Machine-learning estimates, not calculations

Calculations on Be at an interstitial site and one Sc atom in place of a host Hf atom side by side in m-HfO2 with ML-HSE06 yield a binding energy when E_F lies at the conduction band's bottom of -0.13 eV. Calculations on K(i) with charge +1 in BN in F-43m (zinc-blende) with ML-r2SCAN yield a kinetic barrier to long-range diffusion of 1.68 eV.